Estimated by a model fitted to DFT

Compound, Theory, Remark, Interfacial work of separation [J/m^2]
AlAsO4(0001)/YOF(0001) junction, surrogate r²SCAN+rVV10, -, 0.9
AgCuS(010)/tetragonal BaTiO3(100) junction, surrogate r²SCAN+rVV10, -, 0.5
InTe(111)/SrWO4(001) junction, surrogate r²SCAN+rVV10, this method failed a lab check: work of separation, 0.4
Pm-3n V3Sb(100) on F-43m AlP(100), surrogate r²SCAN+rVV10, this method failed a lab check: work of separation, 3
Bi(01-12)/Hf3Si2(110) junction, surrogate r²SCAN+rVV10, -, 2.7
LuNiSb(110)/ScAuSn(110) junction, surrogate r²SCAN+rVV10, -, 3.3
Ti2InN(0001)/zinc-blende BN(100) junction, surrogate r²SCAN+rVV10, this method failed a lab check: work of separation, 5.5
P63/mmc Tc(0001) on P6422 TaSi2(10-10), surrogate r²SCAN+rVV10, -, 4.4
Cu3Sn(001)/TmIn3(111) junction, surrogate r²SCAN+rVV10, -, 1.7
Mo5Si3(110)/NaHF2(01-12) junction, surrogate r²SCAN+rVV10, this method failed a lab check: work of separation, 1
BaPd(010)/TaON(11-1) junction, surrogate r²SCAN+rVV10, this method failed a lab check: work of separation, 1.1
PtCoO2(0001)/InF3(11-20) junction, surrogate r²SCAN+rVV10, this method failed a lab check: work of separation, 2.5